36TiO₂·33ZrO₂·31GeO₂ glass by ML-r²SCAN with HSE06's shift (remark: a learned potential made the glass; this method failed a lab check) → predicted band gap energy by the Tauc method 4.41 eV
Ge₂₂Sb₅₀Se₂₈ glass by ML-r²SCAN with HSE06's shift (remark: a learned potential made the glass; this method failed a lab check) → predicted band gap energy by the Tauc method 0.30 eV
43MgO-29TiO₂-28HfO₂ glass (mol%) by ML-r²SCAN with HSE06's shift (remark: a learned potential made the glass; this method failed a lab check) → predicted band gap energy by the Tauc method 4.44 eV
Zr₀.₇₄P₀.₂₆O₁.₆₈₄N₀.₂₉₇ glass by ML-r²SCAN with HSE06's shift (remark: a learned potential made the glass; this method failed a lab check) → predicted band gap energy by the Tauc method 4.16 eV